Surrogate-model predictions

With estimated HSE06, we obtain for the Mg-on-Ga substitution paired with As on the O sublattice at nearest-neighbour distance in InGaZnO4 (P2/m) (an ordered alloy) a binding energy (positive if they attract) (As_O(+2) + Mg_Ga(-1) → As_O–Mg_Ga(+1)) of 1.18 eV. Calculations on a complex of a Mn interstitial defect and a vanadium interstitial defect in m-zirconia with ML-HSE06 yield a pairing energy (positive = bound) for neutral pair from neutral constituents of 0.69 eV.